Machine-learning estimates, not calculations

- Nb(110) on a CaWO4(001) substrate: ML-estimated r2SCAN+rVV10 (remark: this method failed a lab check: a work of adhesion's change between two substrates) W_sep 1.61 J/m^2
- Ca(111) on a β-gallia-structured Ga2O3(100) substrate: ML-estimated r2SCAN+rVV10 (remark: this method failed a lab check: a work of adhesion's change between two substrates) W_sep 1.31 J/m^2
- Fd-3m ScNi2(111) on Pm-3m MgAg(111): ML-estimated r2SCAN+rVV10 W_sep 3.26 J/m^2
- I41md TaP(101) on Fm-3m PtSn2(111): ML-estimated r2SCAN+rVV10 W_sep 1.7 J/m^2
- Cu(001) on an Y-terminated YB2(11−21) substrate: ML-estimated r2SCAN+rVV10 (remark: this method has passed no lab check, and failed one on pairs that react) W_sep 2.73 J/m^2
- P-6m2 WC(11-20) on P42/mnm MoO2(100): ML-estimated r2SCAN+rVV10 W_sep 3.93 J/m^2
- tetragonal Pd4S(110)/cubic Cu3VS4(110) stack: ML-estimated r2SCAN+rVV10 (remark: this method failed a lab check: work of separation) W_sep 1.93 J/m^2
- Pm-3m SrHg(100) on I4/mcm TiSb2(101): ML-estimated r2SCAN+rVV10 W_sep 1.51 J/m^2